Learned estimates of DFT results for materials that may not exist.

Formula, Theory, Remark, Electron barrier from the first layer into the second [eV]
β-AlGaO3/β-Al1.5Ga0.5O3 on β-Al1.5In0.25Ga0.25O3(001), an ML model of a dielectric-dependent hybrid with spin–orbit coupling, this method failed a lab check, 0.39
"CaZrO3/PbZrO3 heterojunction, (001) orientation, at the in-plane lattice constant of PbHfO3", an ML model of a dielectric-dependent hybrid with spin–orbit coupling, this method failed a lab check, -1.36
"SrSnO3/Ca0.5Pb0.5ZrO3 heterojunction, (001) orientation, at the in-plane lattice constant of LaInO3", an ML model of a dielectric-dependent hybrid with spin–orbit coupling, this method failed a lab check, 1.90
"β-Al1.25Ga0.75O3/β-Al0.5Ga1.5O3 heterojunction, (−201) orientation, at the in-plane lattice constant of β-Ga2O3", an ML model of a dielectric-dependent hybrid with spin–orbit coupling, this method failed a lab check, -0.70
β-AlGaO3/β-AlIn0.5Ga0.5O3 on β-Al0.5Ga1.5O3(−201), an ML model of a dielectric-dependent hybrid with spin–orbit coupling, this method failed a lab check, -0.64
"KTa0.25Nb0.75O3/KNbO3 heterojunction, (001) orientation, at the in-plane lattice constant of K0.5Na0.5Ta0.75Nb0.25O3", an ML model of a dielectric-dependent hybrid with spin–orbit coupling, this method failed a lab check, -0.09
"β-Al0.5In0.5GaO3/β-Al0.25In0.5Ga1.25O3 heterojunction, (010) orientation, at the in-plane lattice constant of β-Al0.25In0.25Ga1.5O3", an ML model of a dielectric-dependent hybrid with spin–orbit coupling, this method failed a lab check, -0.18
"β-Al0.5In0.25Ga1.25O3/β-Sc0.75In0.25GaO3 heterojunction, (001) orientation, at the in-plane lattice constant of β-Al0.5Ga1.5O3", an ML model of a dielectric-dependent hybrid with spin–orbit coupling, this method failed a lab check, 0.37